{"formula": "stack with a mixed oxide of neodymium (50%) and gadolinium (50%) between amorphous SiO2 and amorphous HfO2 at a coverage of 3.6×10¹⁴ cations/cm²", "xc": "ML-r²SCAN", "remark": "a learned potential made the glass; this method failed a lab check; the HfO2 is largely crystalline", "threshold voltage shift ΔVth [V]": -0.52}